Estimates for ideal, clean interfaces

ML-r2SCAN+rVV10 predicts that BaMoO3 (111) (Pm-3m) grown on YNi2 (111) (Fd-3m) has a work of separation of 2.64 J/m2.